Formula & Symmetry & Method & Energy at which direct absorption first reaches 1 per micrometre [eV] \\
\hline
triclinic C32H34 & No. 2 & ML-r²SCAN+rVV10 shifted to the HSE06 gap & 3.56 \\
tetragonal Ga2AgLiTe4 & No. 82 & ML-r²SCAN+rVV10 shifted to the HSE06 gap & 2.03 \\